Estimated by a model fitted to DFT

Task: estimate the ML-predicted r²SCAN+rVV10 result for I4/mmm Rb2HgO2(101) on P-3m1 Li2CeP2(0001).
Answer: work of separation 0.62 J/m²

Task: estimate the ML-predicted r²SCAN+rVV10 result for P4/nmm HfSiS(001) on P-1 HfZrO4(101) [baddeleyite (-101)] (remark: this method failed a lab check: work of separation).
Answer: work of separation 0.97 J/m²

Task: estimate the ML-predicted r²SCAN+rVV10 result for R-3m Ca2PI(0001) on P3121 Te(10-10).
Answer: work of separation 0.16 J/m²

Task: estimate the ML-predicted r²SCAN+rVV10 result for hexagonal NiSb (10$\bar{1}$1) grown on bcc Na (110).
Answer: work of separation 1.37 J/m²

Task: estimate the ML-predicted r²SCAN+rVV10 result for tetragonal CoSn$_{2}$ (101) grown on hexagonal Ru (10$\bar{1}$0).
Answer: work of separation 3.28 J/m²

Q: What does ML-predicted r²SCAN+rVV10 give for hexagonal Re (10$\bar{1}$0) grown on hexagonal PtSb (10$\bar{1}$0)?
A: The work of separation is 2.68 J/m².

Q: What does ML-predicted r²SCAN+rVV10 give for P-6m2 MoP(10-10) on R-3m KPrS2(0001) (remark: this method failed a lab check: work of separation)?
A: The work of separation is 0.42 J/m².

Task: estimate the ML-predicted r²SCAN+rVV10 result for bcc Nb (110) grown on orthorhombic BaPdS$_{2}$ (010) (remark: this method failed a lab check: work of separation).
Answer: work of separation 2.34 J/m²

Q: What does ML-predicted r²SCAN+rVV10 give for CrB-type NiB (010) grown on hexagonal Zr (10$\bar{1}$0)?
A: The work of separation is 3.81 J/m².

Task: estimate the ML-predicted r²SCAN+rVV10 result for orthorhombic SrCaGe (001) grown on trigonal SrMg$_{2}$N$_{2}$ (0001).
Answer: work of separation 0.89 J/m²

Task: estimate the ML-predicted r²SCAN+rVV10 result for bcc K (110) grown on cubic Sc$_{4}$C$_{3}$ (110) (remark: this method failed a lab check: work of separation).
Answer: work of separation 0.75 J/m²

Q: What does ML-predicted r²SCAN+rVV10 give for Ibam SiS2(010) on I-42d CaGeN2(001)?
A: The work of separation is 0.46 J/m².

Q: What does ML-predicted r²SCAN+rVV10 give for an Ir (001)/zinc blende-structured BN (110) stack (remark: this method failed its lab check)?
A: The work of separation is 2.48 J/m².

Task: estimate the ML-predicted r²SCAN+rVV10 result for Pmn21 Cu2ZnSiS4(010) on I4/mmm Cs2HgO2(001).
Answer: work of separation 0.24 J/m²

Task: estimate the ML-predicted r²SCAN+rVV10 result for P-6m2 NbN(10-10) on C2/m TiO(20-1).
Answer: work of separation 3.82 J/m²

Q: What does ML-predicted r²SCAN+rVV10 give for a NiAl (110)/VSi$_{2}$ (0001) stack (remark: this method has passed no lab check, and failed one on pairs that react)?
A: The work of separation is 3.3 J/m².